ML-r2SCAN gives the (10-10) surface of PdIr2F9 (P321, no. 150) a specific surface energy of 0.48 J m-2.